Crystal & Space group & System & Functional & Remark & Result \\
\hline
Rh host with La solute at T = 700 K & - & - & ML-r²SCAN & - & free energy of segregation to grain boundaries -1.8 eV \\
lithium lanthanum tetraphosphate (LiLaP$_{4}$O$_{12}$) & C2/c & - & ML-HSE06 & - & estimated band gap 7.8 eV \\
Al host with Cl solute at T = 600 K & - & - & ML-r²SCAN & - & free energy of segregation to grain boundaries -1.4 eV \\
Ge(001) contacted by Rh$_{2}$P & - & - & ML-r2SCAN with HSE06 band edges & this method failed a lab check & electron barrier 0.5 eV \\
Li14Mn2S9 & P21/m & S vacancy & ML-r2SCAN with HSE06 band edges & further charges may be stable & transition level above valence band (0/-1) 3.7 eV \\
GeC$_{2}$I$_{2}$Cl$_{4}$O$_{3}$ & Pma2 & - & ML-r2SCAN+rVV10 & - & hole mass 5 m_e \\
InMg$_{15}$Si$_{16}$O$_{48}$ & Cmm2 & - & ML-PBE0 & - & estimated band gap 2.5 eV \\
a-HoPO$_{4}$/GaN interface & - & - & ML-r2SCAN with hybrid band edges & a learned potential made the glass; this method failed a lab check; 4f levels left out & electron barrier 3.5 eV \\
MnTlLiBr$_{4}$ & I$\bar{4}$ & - & ML-r2SCAN+U+rVV10 & - & mean electron effective mass 3 m_e \\
Ca4BiSbI2 & P21 & - & ML-r2SCAN+rVV10 & - & mean electron effective mass 0.6 m_e \\
a-Al$_{2}$O$_{3}$/Hf$_{3}$Y interface & - & - & ML-r²SCAN & a learned potential made the glass; this method failed a lab check & effective work function 3.5 eV \\
amorphous Zr34Hf28Mg19La19 oxide & - & - & ML-r²SCAN & a learned potential made the glass & static dielectric constant 21 \\
NaAsN$_{2}$ & Pna2$_{1}$ & - & ML-DD-RSH-CAM with spin-orbit coupling & - & estimated band gap 5.2 eV \\
single-layer BiOBr/Pd(111) & - & - & ML-r2SCAN+rVV10 with HSE06 band edges & this method failed a lab check & electron barrier -0.2 eV \\
a-Si$_{3}$Sb$_{6}$Se$_{91}$ (at.%) & - & - & ML-r²SCAN & a learned potential made the glass & static dielectric constant 10 \\
a-As$_{17}$Sb$_{34}$Te$_{49}$ (at.%) & - & - & ML-r2SCAN+rVV10 & a learned potential made the glass & density 5.8 g/cm³ \\
InScI$_{2}$O$_{6}$ (010) surface & Cm & - & ML-r²SCAN & - & ionization energy 6.1 eV \\
a-Si$_{0.65}$Y$_{0.23}$Ta$_{0.12}$O$_{1.206}$N$_{0.493}$ & - & - & an ML model of a learned potential & - & density 4.0 g/cm³ \\
(Ge,Zr)O$_{x}$-inserted amorphous SiO$_{2}$/HfO$_{2}$ at a cation dose of 10.9×10¹⁴ cm⁻² (50% Ge, 50% Zr) & - & - & ML-r²SCAN & a learned potential made the glass; this method failed a lab check; the HfO2 is largely crystalline & threshold shift -0.08 V \\
C$_{30}$H$_{34}$P$_{2}$S$_{2}$ & P1 & - & ML-HSE06 & - & estimated band gap 4.1 eV \\
LaYB$_{2}$O$_{6}$ (010) surface & P1 & - & ML-r²SCAN & - & surface energy 0.9 J/m2 \\
CdNi$_{3}$C (110) surface & I$\bar{4}$m2 & - & ML-r²SCAN & - & surface energy 1.6 J/m2 \\
hafnium (Hf) & Im$\bar{3}$m & isolated P impurity & ML-r²SCAN & - & heat of solution from its element -0.9 eV \\
Mg$_{2}$Hf$_{2}$Ca$_{3}$Sr$_{3}$O$_{12}$ & P$\bar{1}$ & V$_{\mathrm{Mg}}$ center & ML-DD-RSH-CAM & further charges may be stable & transition level above valence band (0/-1) 2.2 eV \\
Ni$_{3}$ZrSc$_{2}$ & Cmmm & - & ML-r²SCAN & - & bulk modulus 123 GPa \\
β-AlGaO$_{3}$/β-Al$_{0.75}$Ga$_{1.25}$O$_{3}$, strained to β-AlIn$_{0.25}$Ga$_{0.75}$O$_{3}$ (001) & - & - & an ML model of a dielectric-dependent hybrid+SOC & this method failed a lab check & electron barrier from the first layer into the second -0.3 eV \\
SrMoO4 & I41/a & interstitial Mo & ML-r2SCAN with HSE06 band edges & further charges may be stable & transition level above valence band (+1/0) 4.0 eV \\
P21/c TlAsS2(001) on I4/mmm K2MgH4(001) & - & - & ML-r2SCAN+rVV10 with HSE06 band edges & - & valence offset (film less substrate) -0.2 eV \\
β-Ga2O3/β-Al0.25Ga1.75O3 on β-Al1.25Ga0.75O3(001) & - & - & an ML model of a dielectric-dependent hybrid+SOC & this method failed a lab check & electron barrier from the first layer into the second 0.2 eV \\
Sr$_{2}$Ba$_{2}$GeSe$_{2}$ & Fdd2 & - & ML-r2SCAN+rVV10 & - & estimated band gap 0.7 eV \\
Nb$_{3}$MnS$_{6}$ (0001) surface & P6$_{3}$22 & - & ML-r2SCAN+rVV10 & - & work function 4.1 eV \\
a-(TiO$_{2}$)$_{0.639}$(Al$_{2}$O$_{3}$)$_{0.211}$(B$_{2}$O$_{3}$)$_{0.15}$ & - & - & ML-r2SCAN+rVV10 & a learned potential made the glass & formation energy -3.1 eV/atom \\